Surrogate-model predictions

Within ML-predicted r2SCAN+rVV10, the Hf$_{2}$S(0001) [P6$_{3}$/mmc]/NaCl(100) [Fm$\bar{3}$m] interface (remark: this method failed a lab check: work of separation) is found to have a work of separation per unit area of 0.45 J m-2.
Within ML-predicted r2SCAN+rVV10, the HfZrO$_{4}$(001) [P2$_{1}$] [ferroelectric hafnia (100)]/CaSO$_{4}$(010) [Cmcm] interface is found to have a work of separation per unit area of 0.74 J m-2.
the CuAu$_{3}$(111) [Pm$\bar{3}$m]/Bi$_{2}$Te$_{3}$(0001) [R$\bar{3}$m] interface was studied in ML-predicted r2SCAN+rVV10 (remark: this method failed a lab check: work of separation), where its work of separation per unit area equals 0.83 J m-2.
Within ML-predicted r2SCAN+rVV10, P-3m1 SiTe2(10-10) on I41md NbAs(103) is found to have a work of separation per unit area of 0.82 J m-2.